Estimates, from a fitted model

# ML-estimated volume per atom [Å³ per atom]; ML-estimated Debye characteristic temperature [kelvin]
Ga2Li2KB3O9 | 11.33, 460
Li2B10H6O19 | 8.80, 537
CuErTe2Se6Br | 27.3, 171
Zn2Ti2Eu2Ba2O11 | 12.90, 405
Al3In | 19.04, 279
N6H11TlSi | 9.84, 308
Ba2TeS2O9 | 15.37, 268
Ir12Bi7Fe8Sm21 | 22.6, 203